crystal & space group & system & theory & remark & result \\
\hline
V3Pt/Al2O3 & - & - & ML-DFT (r2SCAN) & a learned potential made the glass; this method failed a lab check & effective metal work function 4.2 eV \\
InP/MgSSe (Se fraction 0.5625) heterojunction, strained to InP (001) & - & - & ML-HSE06 with spin–orbit coupling & this method failed a lab check & CBM of MgS0.4375Se0.5625 relative to InP 0.9 eV \\
amorphous Zn50Y34Ta16 oxide & - & - & ML-DFT (r2SCAN) & a learned potential made the glass & zero-frequency dielectric constant 18 \\
Sn2VGa9 & P4/mmm & - & ML-DFT (r2SCAN) & - & intraband plasma frequency 5.3 eV \\
glassy As40Lu22Se38 & - & - & ML-r2SCAN with HSE06's shift & a learned potential made the glass; this method failed a lab check & estimated Tauc gap 1.6 eV \\
Ba3Au2Zn2Mn4 & Pmmn & - & ML-r2SCAN+rVV10 & - & bulk modulus B 40 GPa \\
YAg/Si(001) stack, with Sr segregation & - & - & ML-r2SCAN with HSE06 band edges & this method failed a lab check & φBn 0.1 eV \\
Sc4InC2As & P-6m2 & - & ML-DFT (r2SCAN) & - & bulk modulus B 97 GPa \\
AgInTe2 & I-42d & Ag and In on each other's sites, charge: 0 & ML-r2SCAN+rVV10 & - & antisite pair formation energy (nearby sites) 0.8 eV \\
Mo3Si/GaN(0001) stack & - & - & ML-DFT (r2SCAN) & - & interface energy E_int 1.9 J m⁻² \\
KTa0.25Sb0.75O3/Ba0.5Sr0.5GeO3 on NdGaO3(001) & - & - & an ML model of a dielectric-dependent hybrid with spin–orbit coupling & this method failed a lab check & VBM of KTa0.25Sb0.75O3 relative to Ba0.5Sr0.5GeO3 -1.0 eV \\
P63/mmc VP(10-10) on an I-42d AgGaTe2(101) substrate, fit 2 & - & - & ML-r2SCAN+rVV10 & this method failed a lab check & ideal work of separation 0.8 J m⁻² \\